Surrogate-model predictions for known or invented materials (not first-principles results).

Crystal	Space group	Theory	B_0 [GPa]
ZnInGa2	P21/m	ML-r²SCAN	56
rhombohedral sodium chromate	R-3	ML-r2SCAN+U	37.3
orthorhombic BaRaAl4Bi4O14	Pnma	ML-r²SCAN	60
cubic HfZrAu2	Fm-3m	ML-r²SCAN	152